Machine-learning estimates, not calculations

| Crystal | Method | Remark | Work of separation [J/m²] |
|---|---|---|---|
| pentatungsten trisilicide (110) (I4/mcm) on pentaniobium trisilicide (110) (I4/mcm) | ML-r²SCAN+rVV10 | - | 5.77 |
| iridium monosilicide (011) (Pnma) on niobium ditelluride (10-1) (C2/m) | ML-r²SCAN+rVV10 | - | 0.91 |
| titanium carbide (100) (Fm-3m) on indium antimonide (100) (F-43m) | ML-r²SCAN+rVV10 | this method failed a lab check: work of separation | 0.93 |
| Fm-3m LiCl(100) on Pmc21 InGaN2(100) [wurtzite (11-20)] | ML-r²SCAN+rVV10 | - | 0.6 |
| Pa-3 FeS2(100) on Pna21 ZnGeN2(010) | ML-r²SCAN+rVV10 | - | 2.25 |
| Hf2Ge(101) (I4/mcm) on hafnium(0001) (P63/mmc) | ML-r²SCAN+rVV10 | - | 3.43 |
| TiAl(101) on LaScO3(010) (orthorhombic perovskite structure) | ML-r²SCAN+rVV10 | this method failed a lab check: a work of adhesion's change between two substrates | 1.76 |
| zirconium(10-10) (P63/mmc) on chromium monoboride (111) (Cmcm) | ML-r²SCAN+rVV10 | - | 4.5 |
| ditantalum silicide (211) (I4/mcm) on copper monotelluride (001) (Pmmn) | ML-r²SCAN+rVV10 | - | 1.52 |
| Pnma Pd3B(010) on F-43m ZnS(110) | ML-r²SCAN+rVV10 | this method failed a lab check: work of separation | 1.18 |
| thorium mononitride (100) (Fm-3m) on SnSb2Te4(0001) (R-3m) | ML-r²SCAN+rVV10 | this method failed a lab check: work of separation | 1.39 |
| Ag3Sn(001) (Pmmn) on barium hexafluorosilicate (11-20) (R-3m) | ML-r²SCAN+rVV10 | this method failed a lab check: work of separation | 0.3 |
| Sr3SnO(100) (Pm-3m) on titanium(0001) (P63/mmc) | ML-r²SCAN+rVV10 | - | 2.02 |
| palladium(100) (Fm-3m) on Nb2AlC(0001) (P63/mmc) | ML-r²SCAN+rVV10 | - | 5.74 |
| tantalum(111) (Im-3m) on Ir3Si(110) (I4/mcm) | ML-r²SCAN+rVV10 | - | 6.88 |
| palladium silicide (10-10) (P-62m) on sodium peroxide (10-10) (P-62m) | ML-r²SCAN+rVV10 | this method failed a lab check: work of separation | 1.32 |
| MnGa(001) (P4/mmm) on iridium monosilicide (010) (Pnma) | ML-r²SCAN+rVV10 | - | 3.82 |
| dicalcium stannide (100) (Pnma) on cadmium metaarsenate (10-12) (P-31m) | ML-r²SCAN+rVV10 | - | 2.79 |
| P63/mcm Zr5Si3(10-10) on Pnma CaSnO3(100) | ML-r²SCAN+rVV10 | this method failed a lab check: work of separation | 3.63 |
| gadolinium antimonide (100) (Fm-3m) on ruthenium(10-10) (P63/mmc) | ML-r²SCAN+rVV10 | - | 3.18 |
| dysprosium(10-10) (P63/mmc) on bismuth oxybromide (001) (P4/nmm) | ML-r²SCAN+rVV10 | this method failed a lab check: work of separation | 1.21 |
| P63/mmc Nd(0001) on R-3m SnSb2Te4(0001) | ML-r²SCAN+rVV10 | this method failed a lab check: work of separation | 1.66 |
| PdP2O6(010) (Pmna) on praseodymium oxyiodide (001) (P4/nmm) | ML-r²SCAN+rVV10 | - | 0.18 |
| film of gallium(010) on N-terminated ε-TaN-type tantalum nitride (11−21) | ML-r²SCAN+rVV10 | this method has passed no lab check, and failed one on pairs that react | 2 |
| aluminum phosphide (111)A (F-43m) on lithium sulfide (111) (Fm-3m) | ML-r²SCAN+rVV10 | - | 1.15 |
| indium(110) (I4/mmm) on cadmium selenide (11-20) (P63mc) | ML-r²SCAN+rVV10 | this method failed a lab check: work of separation | 0.47 |
| cadmium(10-10) (P63/mmc) on CaCd2As2(0001) (P-3m1) | ML-r²SCAN+rVV10 | this method failed a lab check: work of separation | 0.83 |
| tetrapalladium sulfide (100) (P-421c) on scandium diboride (0001) (P6/mmm) | ML-r²SCAN+rVV10 | - | 4.59 |
| yttrium fluorosulfide (0001) (P63/mmc) on Ca3GeO(110) (Imma) | ML-r²SCAN+rVV10 | - | 1.61 |
| indium oxyfluoride (101) (Fddd) on SrBi2O4(100) (C2/m) | ML-r²SCAN+rVV10 | - | 0.49 |
| Ni3Sn4(100) (C2/m) on Ba4Sb2O(001) (I4/mmm) | ML-r²SCAN+rVV10 | this method failed a lab check: work of separation | 1.53 |
| I41md NbAs(001) on Fm-3m RbI(100) | ML-r²SCAN+rVV10 | this method failed a lab check: work of separation | 0.66 |